Estimates, from a fitted model

Columns: ML-estimated average volume per atom [Å³ per atom]; ML-estimated ΔH_f [eV/atom]; ML-estimated maximum zone-centre phonon frequency [cm⁻¹]; ML-estimated melting point T_m [K]
Cs1 P1: 35.5 -0.55 431 909
Br1 Cl3 H2 Se6: 23.9 -0.17 1334 378
Ba1 Cu2 F2 O6 Te2: 14.77 -1.7 775 1184
Yb₀.₄Ho₀.₆O₁.₄H₀.₂: 12.85 -3.5 1068 2140
Ca1 F1 H4 O5 V1: 10.40 -2.0 2870 762
Au2 Mo1 O6: 14.03 -0.8 879 905
Eu₀.₉₅Cr₀.₀₅Ge₃Pd: 19.92 -0.61 237 1158
SrNi2As1.8Sb0.2: 18.62 -0.68 240 1430